Surrogate-model predictions

Formula; Space group; System; Method; Remark; Result
theta-Al₂O₃; -; (Ga(Al) + Na(Al)) complex; surrogate HSE06; -; binding energy (positive if they attract) (Ga_Al(0) + Na_Al(0) → Ga_Al–Na_Al(0)) 0.01 eV
Si; -; (Cuᵢ + Niᵢ) complex; ML-estimated HSE06; shallow levels aren't counted; transition level above valence band (+1/0) 0.97 eV
2H-MoS₂; P6₃/mmc; (In(Mo) + Sn(Mo)) complex; ML-predicted HSE06; shallow levels aren't counted; transition level above valence band (-1/-2) 0.43 eV
MgO; -; (B(Mg) + Cuᵢ) complex; ML-estimated HSE06; -; binding energy (positive if they attract) (B_Mg(-1) + Cu_i(-1) → B_Mg–Cu_i(-2)) 2.84 eV
bixbyite In₂O₃; -; (Fe(In) + Fᵢ) complex; ML-HSE06; -; binding energy (positive if they attract) (Fermi level at the host's own trapped hole's level) 0.13 eV
h-BN; #194; complex of boron-site zinc and boron-site tin; ML-predicted HSE06; -; binding energy (positive if they attract) (Sn_B(+1) + Zn_B(0) → Sn_B–Zn_B(+1)) 0.45 eV
ZnSe; F-43m; Si migration by the vacancy mechanism, zinc-blende, on Se's site, paired with a vacancy of Se, charge -2; ML-HSE06; -; migration barrier 2.48 eV
β-N₄Si₃; P6₃/m; (P(Si) + Sn(Si)) complex; surrogate HSE06; shallow levels aren't counted; transition level above valence band (+1/-1) 3.58 eV
OZn; -; Ptᵢ migration, charge state +2; estimated r²SCAN; -; migration barrier 1.14 eV
zinc-blende SZn; F4̄3m; (Ag(Zn) + Mo(Zn)) complex; ML-estimated HSE06; -; binding energy (positive if they attract) (Ag_Zn(-1) + Mo_Zn(0) → Ag_Zn–Mo_Zn(-1)) 0.15 eV
m-O₂Zr; -; complex of nitrogen substituting for oxygen and the vanadium interstitial; ML-HSE06; -; binding energy (positive if they attract) (N_O(+5) + vanadium_i(+3) → N_O–vanadium_i(+8)) -1.78 eV
2H-Se₂W; P6₃/mmc; (Ba(W) + Si(Se)) complex; estimated HSE06; -; binding energy (positive if they attract) (Ba_W(-1) + Si_Se(-1) → Ba_W–Si_Se(-2)) 0.69 eV